Compound  Functional  Remark  Result
In0.25Ga0.75As0.5625Sb0.4375/In0.6875Ga0.3125As0.5P0.5 heterojunction, strained to InP (001)  ML-HSE06 with spin–orbit coupling  this method failed a lab check  ΔEc (In0.6875Ga0.3125As0.5P0.5 relative to In0.25Ga0.75As0.5625Sb0.4375) -0.16 eV
Zn0.6875Cd0.3125S0.125Se0.875/Zn0.375Cd0.625S on InP(001)  ML-HSE06 with spin–orbit coupling  this method failed a lab check  ΔEc (Zn0.375Cd0.625S relative to Zn0.6875Cd0.3125S0.125Se0.875) -0.10 eV
GaP/InP0.875Sb0.125 on GaAs(001)  ML-HSE06 with spin–orbit coupling  this method failed a lab check  ΔEc (InP0.875Sb0.125 relative to GaP) -0.27 eV
InxGa1−xAs (x = 0.25)/Zn0.8125Cd0.1875S0.0625Se0.9375 heterojunction, strained to Zn0.25Mg0.75S (001)  ML-HSE06 with spin–orbit coupling  this method failed a lab check  ΔEc (Zn0.8125Cd0.1875S0.0625Se0.9375 relative to In0.25Ga0.75As) 0.14 eV
In0.0625Al0.4375Ga0.5As0.6875Sb0.3125/Cd0.875Mg0.125S0.3125Se0.6875 heterojunction, strained to InP (001)  ML-HSE06 with spin–orbit coupling  this method failed a lab check  ΔEc (Cd0.875Mg0.125S0.3125Se0.6875 relative to In0.0625Al0.4375Ga0.5As0.6875Sb0.3125) -0.73 eV
InxGa1−xAs (x = 0.625)/GaSb heterojunction, strained to InAs (001)  ML-HSE06 with spin–orbit coupling  this method failed a lab check  ΔEc (GaSb relative to In0.625Ga0.375As) 0.88 eV
Si1−xGex (x = 0.15625)/GaAs1−xSbx (x = 0.25) heterojunction, strained to Si0.125Ge0.875 (001)  ML-HSE06 with spin–orbit coupling  this method failed a lab check  ΔEc (GaAs0.75Sb0.25 relative to Si0.84375Ge0.15625) 0.57 eV
GaAs1−xSbx (x = 0.5625)/InAs1−xPx (x = 0.6875) heterojunction, strained to InP (001)  ML-HSE06 with spin–orbit coupling  this method failed a lab check  ΔEc (InAs0.3125P0.6875 relative to GaAs0.4375Sb0.5625) -0.33 eV
InxGa1−xAs (x = 0.5)/GaAs heterojunction, strained to GaAs (001)  ML-HSE06 with spin–orbit coupling  this method failed a lab check  ΔEc (GaAs relative to In0.5Ga0.5As) 0.35 eV
ZnxCd1−xSe (x = 0.375)/Cd0.125Mg0.875S0.625Se0.375 heterojunction, strained to Zn0.5Cd0.5Se (001)  ML-HSE06 with spin–orbit coupling  this method failed a lab check  ΔEc (Cd0.125Mg0.875S0.625Se0.375 relative to Zn0.375Cd0.625Se) 0.94 eV
HgxMg1−xTe (x = 0.625)/GaAs1−xSbx (x = 0.875) heterojunction, strained to CdTe (001)  ML-HSE06 with spin–orbit coupling  this method failed a lab check  ΔEc (GaAs0.125Sb0.875 relative to Hg0.625Mg0.375Te) -0.16 eV
ZnS1−xTex (x = 0.875)/Zn0.875Cd0.125S0.5Se0.375Te0.125 heterojunction, strained to Hg0.3125Mg0.6875S (001)  ML-HSE06 with spin–orbit coupling  this method failed a lab check  ΔEc (Zn0.875Cd0.125S0.5Se0.375Te0.125 relative to ZnS0.125Te0.875) -0.64 eV
GaAs1−xSbx (x = 0.4375)/InxAl1−xAs (x = 0.6875) heterojunction, strained to GaSb (001)  ML-HSE06 with spin–orbit coupling  this method failed a lab check  ΔEc (In0.6875Al0.3125As relative to GaAs0.5625Sb0.4375) 0.00 eV
In0.6875Ga0.3125P/In0.1875Ga0.8125As on GaAs0.75Sb0.25(001)  ML-HSE06 with spin–orbit coupling  this method failed a lab check  ΔEc (In0.1875Ga0.8125As relative to In0.6875Ga0.3125P) -0.24 eV
GaAs0.375Sb0.625/Al0.625Ga0.375As on InP(110)  ML-HSE06 with spin–orbit coupling  this method failed a lab check  ΔEc (Al0.625Ga0.375As relative to GaAs0.375Sb0.625) 0.07 eV
Ge1−xSnx (x = 0.125)/Si1−xGex (x = 0.21875) heterojunction, strained to GaAs (001)  ML-HSE06 with spin–orbit coupling  this method failed a lab check  ΔEc (Si0.78125Ge0.21875 relative to Ge0.875Sn0.125) -0.44 eV
Hg0.5Zn0.3125Mg0.1875Te/CdTe heterojunction, strained to MgTe (001)  ML-HSE06 with spin–orbit coupling  this method failed a lab check  ΔEc (CdTe relative to Hg0.5Zn0.3125Mg0.1875Te) 0.34 eV
HgxZn1−xTe (x = 0.375)/ZnxMg1−xTe (x = 0.125) heterojunction, strained to ZnTe (001)  ML-HSE06 with spin–orbit coupling  this method failed a lab check  ΔEc (Zn0.125Mg0.875Te relative to Hg0.375Zn0.625Te) 0.96 eV
In0.5Ga0.5As0.4375P0.5625/In0.5Ga0.5As0.6875P0.3125 heterojunction, strained to GaAs (110)  ML-HSE06 with spin–orbit coupling  this method failed a lab check  ΔEc (In0.5Ga0.5As0.6875P0.3125 relative to In0.5Ga0.5As0.4375P0.5625) -0.11 eV
GaSb/GaAs0.5625Sb0.4375 on Si0.6875Ge0.3125(001)  ML-HSE06 with spin–orbit coupling  this method failed a lab check  ΔEc (GaAs0.5625Sb0.4375 relative to GaSb) 0.05 eV
InxAl1−xP (x = 0.875)/In0.6875Al0.25Ga0.0625As heterojunction, strained to In0.75Al0.25As (001)  ML-HSE06 with spin–orbit coupling  this method failed a lab check  ΔEc (In0.6875Al0.25Ga0.0625As relative to In0.875Al0.125P) -0.29 eV
InAs1−xPx (x = 0.4375)/InxGa1−xAs (x = 0.25) heterojunction, strained to In0.5Ga0.5As (110)  ML-HSE06 with spin–orbit coupling  this method failed a lab check  ΔEc (In0.25Ga0.75As relative to InAs0.5625P0.4375) -0.14 eV
InAs1−xPx (x = 0.5625)/In0.4375Al0.5625As0.5P0.5 heterojunction, strained to InP (001)  ML-HSE06 with spin–orbit coupling  this method failed a lab check  ΔEc (In0.4375Al0.5625As0.5P0.5 relative to InAs0.4375P0.5625) 0.65 eV
GaAs1−xSbx (x = 0.0625)/In0.5Ga0.5As0.6875P0.3125 heterojunction, strained to GaAs (001)  ML-HSE06 with spin–orbit coupling  this method failed a lab check  ΔEc (In0.5Ga0.5As0.6875P0.3125 relative to GaAs0.9375Sb0.0625) -0.14 eV
Al0.375Ga0.625As0.875P0.125/In0.375Al0.3125Ga0.3125P on GaAs(110)  ML-HSE06 with spin–orbit coupling  this method failed a lab check  ΔEc (In0.375Al0.3125Ga0.3125P relative to Al0.375Ga0.625As0.875P0.125) -0.11 eV
In0.6875Ga0.3125As0.75Sb0.25/In0.5Al0.0625Ga0.4375Sb heterojunction, strained to GaSb (001)  ML-HSE06 with spin–orbit coupling  this method failed a lab check  ΔEc (In0.5Al0.0625Ga0.4375Sb relative to In0.6875Ga0.3125As0.75Sb0.25) 0.75 eV
Al0.6875Ga0.3125P0.8125Sb0.1875/ZnS0.6875Te0.3125 on GaAs(001)  ML-HSE06 with spin–orbit coupling  this method failed a lab check  ΔEc (ZnS0.6875Te0.3125 relative to Al0.6875Ga0.3125P0.8125Sb0.1875) 0.10 eV
In0.5Ga0.5As/Hg0.3125Zn0.0625Cd0.625S on InP(001)  ML-HSE06 with spin–orbit coupling  this method failed a lab check  ΔEc (Hg0.3125Zn0.0625Cd0.625S relative to In0.5Ga0.5As) -0.19 eV
Ge0.96875Sn0.03125/In0.8125Al0.1875As0.125P0.875 on Ge(001)  ML-HSE06 with spin–orbit coupling  this method failed a lab check  ΔEc (In0.8125Al0.1875As0.125P0.875 relative to Ge0.96875Sn0.03125) 0.13 eV
In0.1875Al0.75Ga0.0625P/Ge heterojunction, strained to Si0.5Ge0.5 (110)  ML-HSE06 with spin–orbit coupling  this method failed a lab check  ΔEc (Ge relative to In0.1875Al0.75Ga0.0625P) 0.07 eV
InxAl1−xAs (x = 0.25)/InxGa1−xAs (x = 0.375) heterojunction, strained to InP (001)  ML-HSE06 with spin–orbit coupling  this method failed a lab check  ΔEc (In0.375Ga0.625As relative to In0.25Al0.75As) -0.80 eV
ZnxMg1−xSe (x = 0.8125)/InxGa1−xP (x = 0.3125) heterojunction, strained to AlAs (001)  ML-HSE06 with spin–orbit coupling  this method failed a lab check  ΔEc (In0.3125Ga0.6875P relative to Zn0.8125Mg0.1875Se) 0.10 eV